Learned estimates of DFT results (not simulated directly):

ML-r2SCAN gives orthorhombic Ca2 Cr1 Mg1 N4 in Pmn2$_1$ an energy offset between the first and second valence bands of 0.040 eV. ML-r²SCAN+rVV10 predicts that triclinic K28 Ni1 S6 Se20 in P$\bar{1}$ has an energy offset between the first and second valence bands of 0.008 eV. ML-r²SCAN+rVV10 gives rhombohedral I1 Ir1 O11 S3 Sn2 in R3m an energy offset between the first and second valence bands of 0.052 eV. ML-r²SCAN+rVV10 predicts that tetragonal Au1 Cl7 Cs2 in I4/mmm has an energy offset between the first and second valence bands of 0.001 eV. ML-r²SCAN+rVV10 predicts that triclinic F4 Ge19 K16 N1 in P$\bar{1}$ has an energy offset between the first and second valence bands of 0.032 eV. ML-r2SCAN gives tetragonal Al3 O21 Sb3 Sr6 W2 in P4/nmm an energy offset between the first and second valence bands of 0.002 eV. ML-r²SCAN+rVV10 predicts that triclinic O11 Pb1 Se2 Ti1 Zr1 in P$\bar{1}$ has an energy offset between the first and second valence bands of 0.082 eV. ML-r²SCAN+rVV10 predicts that In2UBr5I in I4mm has an energy offset between the first and second valence bands of 0.020 eV. ML-r2SCAN predicts that triclinic Ga2 Hg1 O1 Se3 in P1 has an energy offset between the first and second valence bands of 0.044 eV. ML-r²SCAN+rVV10 gives H9C8N2O2 in P2/m an energy offset between the first and second valence bands of 0.037 eV. ML-r²SCAN+rVV10 predicts that monoclinic ordered Cs$_{0.5}$Na$_{1.5}$TlCl$_3$ in C2/m has an energy offset between the first and second valence bands of 0.152 eV. ML-r2SCAN predicts that monoclinic Cu3 Hf1 O11 Ta3 in C2/c has an energy offset between the first and second valence bands of 0.003 eV. ML-r2SCAN gives SrSeO4 in Cmcm an energy offset between the first and second valence bands of 0.002 eV. ML-r²SCAN+rVV10 gives orthorhombic Ag2 K2 Se4 Zr1 in C222 an energy offset between the first and second valence bands of 0.415 eV. ML-r²SCAN+rVV10 predicts that Sr3Al2As4 in Pnnm has an energy offset between the first and second valence bands of 0.035 eV. ML-r2SCAN predicts that KSrCeSbO6 in P-1 has an energy offset between the first and second valence bands of 0.005 eV.